Output of a DFT surrogate:

With ML-r2SCAN+U, we obtain for NiK2O2 (#36) a birefringence of 0.402.
Calculations on ordered Ca1.5Sr0.5SiO4 (#164) with ML-HSE06 yield a birefringence of 0.030.
Calculations on Rb2Sr4P2H2Se3O10 (P21/c) with ML-HSE06 yield a birefringence of 0.038.
Calculations on CrCaF5 (#15) with ML-HSE06 yield a birefringence of 0.023.
With ML-r2SCAN and HSE06, we obtain for Zn3BaGeN4 (#8) a birefringence of 0.059.
With ML-r2SCAN and r2SCAN+rVV10, we obtain for ThAgCsS3 (#63) a birefringence of 0.379.
Calculations on CuYPbSe3 (#62) with ML-r²SCAN yield a birefringence of 0.145.
Calculations on ZnRb4Sb2 (#166) with ML-HSE06 yield a birefringence of 0.429.
Calculations on NiMnF4 (I41/a) with ML-r2SCAN+U and HSE06 yield a birefringence of 0.010.
Calculations on Si4Te5Se3 (I-4c2) with ML-HSE06 yield a birefringence of 0.142.
Calculations on Zn2As2O7 (Cc) with ML-r2SCANh, of the electrons alone, at long wavelengths yield a birefringence of 0.031.
Calculations on FeAtO4 (#14) with ML-HSE06 yield a birefringence of 0.241.
With ML-HSE06, we obtain for Be2SiSeS2Cl6 (P-3m1) a birefringence of 0.337.
With ML-r2SCAN and r2SCAN+rVV10, we obtain for GaKS2 (#15) a birefringence of 0.166.
Calculations on ordered MgGe0.5Si0.5As2 (#82) with ML-HSE06, of the electrons alone, at long wavelengths yield a birefringence of 0.066.
With ML-r2SCAN+U, of the electrons alone, at long wavelengths, we obtain for PON (#5) a birefringence of 0.126.
Calculations on Ga2Pd2O7 (#2) with ML-HSE06 yield a birefringence of 0.419.
With ML-HSE06, on the structure from r2SCAN+U, of the electrons alone, at long wavelengths, we obtain for Gd3AgO6 (P-1) a birefringence of 0.415.
With ML-HSE06, we obtain for Fe2Ti2O7 (Fd-3m) a birefringence of 0.009.
With ML-r²SCAN, we obtain for CoZnVAl (#2) a birefringence of 0.470.
Calculations on Al2Se3O10 (#14) with ML-r2SCANh, of the electrons alone, at long wavelengths yield a birefringence of 0.076.
With ML-r2SCAN+rVV10 and HSE06, we obtain for C14H24Cl12TeN8Nb6 (#225) a birefringence of 0.014.
Calculations on TiAg4Te4 (#121) with ML-HSE06 yield a birefringence of 0.025.
With ML-r2SCAN+U, of the electrons alone, at long wavelengths, we obtain for V2CoO6 (#12) a birefringence of 0.256.